Properties predicted by machine learning (not first-principles results):

With ML-r²SCAN with HSE06's shift, we obtain for Zr0.93P0.07O2.035 glass (remark: a learned potential made the glass; this method failed a lab check) a predicted Tauc gap of 5.09 eV.

Calculations on zirconium dihydride (101) (I4/mmm) deposited on LaPd3(111) (Pm-3m), coincidence cell 3 with ML-r²SCAN+rVV10 (remark: this method failed a lab check) yield a work of separation of 2.24 J/m².

With ML-HSE06, we obtain for Cs4Mn2PdCl12 in #141 an electronic permittivity of 3.29.

With ML-r2SCAN, we obtain for the (114) surface of Ca8As2Se5 in I4/mmm a surface energy of 0.54 J/m2.

With ML-r²SCAN+rVV10, we obtain for I4/mcm Zr2Ni(101) on P63/m Nb3S4(10-10) (remark: this method failed a lab check) a work of separation of 2.67 J/m².

Calculations on O migration by the vacancy mechanism in Hf3ZrO8 in P-1 (charge: -2, path: the easiest) with ML-r²SCAN on a learned potential's paths yield a migration barrier of 0.82 eV.

With ML-r2SCAN, we obtain for the (10-14) PrLuO3 surface in #148 a surface energy of 1.13 J/m2.

With an ML model of a learned potential, we obtain for Si0.83Ta0.17O2.085 glass a density of 3.02 g/cm³.